Surrogate-model predictions

B2 TiRe(110)/L12 Ni3Si(111) interface | surrogate r2SCAN+rVV10 | work of interfacial separation: 5.19 J m⁻²
I4/mmm TiAl3(112) on R-3m Bi3Se4(0001) | surrogate r2SCAN+rVV10 | work of interfacial separation: 1.29 J m⁻²
L10 NbIr(100)/orthorhombic LaYO3(100) interface | surrogate r2SCAN+rVV10 (remark: this method failed a lab check: work of separation) | work of interfacial separation: 2.04 J m⁻²
bcc Mo(110)/hexagonal ZnS(0001)A interface | surrogate r2SCAN+rVV10 (remark: this method failed a lab check: work of separation) | work of interfacial separation: 1.92 J m⁻²